Predictions of a model fitted to DFT for known or invented materials (not first-principles results):

When Ba3Lu2Ge2 (P4/m) is calculated with ML-r²SCAN, the plasma frequency ωp is 1.4 eV.

When MgTa4C5 (I4/m) is calculated with ML-r²SCAN, the direction-averaged coefficient of linear thermal expansion (CLTE) at 300 K is 6 ppm/K.

We ran ML-r2SCAN with HSE06's shift on amorphous Zr78Al22 oxynitride with 12% N (remark: a learned potential made the glass; this method failed a lab check) and found that its estimated optical band gap Eg from the Tauc plot is 4.1 eV.

We ran ML-r²SCAN on ordered Hf0.5Zr0.5B2 (Pmma) and found that its ρ(300 K) is 9 uOhm cm.

When Zn8Ga7BO16 (P1) is calculated with ML-GW (G0W0@HSE06), the estimated Eg is 3.0 eV.

When the (0001) surface of SrNiCuSi (P-3m1) is calculated with ML-r²SCAN, the DFT-r2SCAN NH3 adsorption energy is -1.0 eV.

We ran an ML model of the study of a defect (r2SCAN, against HSE06's band edges) on a Pt dopant on an Ag site in Ag2CuAsO4 (P1) (remark: further charges may be stable) and found that its E_form (mid-gap Fermi level, growth conditions favoring the defect) is 1.6 eV.

We ran ML-PBEsol on Lu3InC (Pm-3m) and found that its modulus of rigidity (G) is 81 GPa.

We ran ML-r²SCAN on the (100) face of TcIrSi3 (Pbcn) (from the bulk band edges) and found that its valence band maximum below the vacuum level is 5.0 eV.

When NaSbO3 (P4/mbm) is calculated with ML-r²SCAN, the ε∞ (r2SCAN) is 3.8.

We ran ML-r²SCAN on the (110) surface of Mn3RhN (Pm-3m) and found that its E_vac − EF is 3.7 eV.

We ran ML-r2SCAN+rVV10 with HSE06 band edges on P-3m1 Sm2O2S(01-11) on C2/c Ba2ZnO3(001) (remark: 4f levels left out) and found that its band offset VBM(Sm2O2S) − VBM(Ba2ZnO3) is 0.7 eV.